At the ML-r2SCAN+rVV10 level, Np5Sb4Se (Immm) shows a largest intraband plasma frequency of 2.43 eV.
At the ML-DFT (r2SCAN) level, ZrAl12ZnRh (P4/mmm) shows a largest intraband plasma frequency of 4.88 eV.
At the ML-DFT (r2SCAN) level, Mg2MoAu9 (R3m) shows a largest intraband plasma frequency of 4.36 eV.
According to ML-DFT (r2SCAN), La3Y3Mg2Sc2 (C2/m) has a largest intraband plasma frequency of 2.39 eV.